tetragonal ZnIn₂SiAs₄ (I4̄2m) | ML-r2SCAN+rVV10 and r2SCAN | maximum polar LO phonon wavenumber 398 cm⁻¹
monoclinic Ba₂YAlTe₅ (Pm) | ML-r2SCAN and r2SCAN+rVV10 | maximum polar LO phonon wavenumber 358 cm⁻¹
monoclinic Li₃Ti₄Sn₂Rh₃O₁₈ (C2/c) | ML-r²SCAN | maximum polar LO phonon wavenumber 816 cm⁻¹
monoclinic EuB₃O₆ (P2₁/c) | ML-r²SCAN | maximum polar LO phonon wavenumber 1375 cm⁻¹
orthorhombic BaSn₂O₃ (Pnma) | ML-r²SCAN | maximum polar LO phonon wavenumber 630 cm⁻¹
Ag4HfO4 (I-42m) | ML-r2SCAN and r2SCAN+rVV10 | maximum polar LO phonon wavenumber 717 cm⁻¹
orthorhombic CsTbCdTe₃ (Cmcm) | ML-r2SCAN and r2SCAN+rVV10 | maximum polar LO phonon wavenumber 171 cm⁻¹
hexagonal Ca₈ZnN₆ (P6₃/mcm) | ML-r²SCAN | maximum polar LO phonon wavenumber 639 cm⁻¹
monoclinic Na₄CaP₆O₁₈ (C2/c) | ML-r²SCAN | maximum polar LO phonon wavenumber 1321 cm⁻¹
hexagonal Ba₂P₃I (P6̄2m) | ML-r²SCAN | maximum polar LO phonon wavenumber 432 cm⁻¹
KNa2BiPdF12 (Cc) | ML-r²SCAN | maximum polar LO phonon wavenumber 642 cm⁻¹
rhombohedral Sc₃GaO₆ (R3̄) | ML-r²SCAN | maximum polar LO phonon wavenumber 729 cm⁻¹
monoclinic NdBe₂Si₃B₃O₁₄ (C2/c) | ML-r²SCAN | maximum polar LO phonon wavenumber 1302 cm⁻¹
GeSb2Se4 (P21/m) | ML-r2SCAN and r2SCAN+rVV10 | maximum polar LO phonon wavenumber 229 cm⁻¹
monoclinic Ga₂HfO₅ (P2₁) | ML-r²SCAN | maximum polar LO phonon wavenumber 823 cm⁻¹
Sr2Ca2TaNbMo2O12 (P21) | ML-r2SCAN+U and HSE06 | maximum polar LO phonon wavenumber 812 cm⁻¹